the NiSiO₄(-111) surface (space group No. 2) was studied in ML-r2SCAN+U, where its specific surface energy equals 0.8 J/m^2.
rhombohedral molybdenum diboride (10-14) on top of cubic sodium chloride (100) was studied in ML-r2SCAN+rVV10 with HSE06 band edges (remark: this method failed a lab check), where its n-type Schottky barrier height equals 2.8 eV.
Ra₂Fe₃O₈ (space group No. 2) (temperature: 300 K) was studied in ML-r2SCAN+U, where its monoisotopic lattice thermal conductivity equals 3.0 W/(m·K).
Within ML-r²SCAN, MgCoAl₂ (space group No. 14) is found to have a shear modulus of 58 GPa.
Within ML-r²SCAN, the ZrSi₂₆C₂₇(110) surface (space group No. 216) is found to have an E_vac − E_VBM of 5.5 eV.
a-Hf₀.₇Zn₀.₂₄Ga₀.₀₆O₁.₇₃ was studied in ML-r2SCAN+rVV10 (remark: a learned potential made the glass), where its formation energy relative to the pure elements equals -3.2 eV/atom.
Within ML-r2SCAN+rVV10, InGaSe₃ (space group No. 36) is found to have a shear modulus of 17 GPa.
amorphous Ge34Si14As7Te45 was studied in ML-r²SCAN (remark: a learned potential made the glass), where its static relative permittivity equals 21.